{"compound": "NiSeO4·H2O", "space_group": "C2/c, #15", "method": "ML-r2SCAN+U and HSE06", "static k value": 6.00}
{"compound": "Cr3 I7 Te1", "space_group": "P3m1, #156", "method": "ML-r2SCAN and r2SCAN+rVV10", "static k value": 8.5}